Estimated by a model fitted to DFT

Q: What does ML-predicted HSE give for a K–C defect pair (K<sub>i</sub>–C<sub>O</sub>) in baddeleyite-type HfO<sub>2</sub> (remark: shallow levels aren't counted)?
A: The transition level above valence band (+5/+4) is 2.59 eV.

Task: estimate the surrogate HSE result for a N–vacancy defect pair (N<sub>i</sub>–V<sub>C</sub>) in cubic C in Fd-3m, No. 227 (remark: shallow levels aren't counted).
Answer: transition level above valence band (-1/-2) 4.64 eV

Task: estimate the estimated HSE result for a W–Li defect pair (W<sub>Ga</sub>–Li<sub>Ga</sub>) in wurtzite GaN (remark: shallow levels aren't counted).
Answer: transition level above valence band (+2/+1) 0.01 eV

Q: What does ML-HSE give for a Cu–Ca defect pair (Cu<sub>i</sub>–Ca<sub>Si</sub>) in α-quartz O<sub>2</sub>Si (remark: shallow levels aren't counted)?
A: The transition level above valence band (+2/+1) is 0.5 eV.